Learned estimates of DFT results (not simulated directly).

At the ML-r2SCAN+rVV10 level, C14H6Br2S2 [P-1] shows an estimated band gap of 2.23 eV.

At the ML-r2SCAN level, Zr6Nb2Pd15Rh5Au20 [Cm] shows an estimated band gap of 0.00 eV.

At the ML-r2SCAN+rVV10 level, Ac2MgHfS6 [C2] shows an estimated band gap of 1.98 eV.

According to ML-r2SCAN+rVV10, YInSn2Se5 [Cmc2_1] has an estimated band gap of 1.05 eV.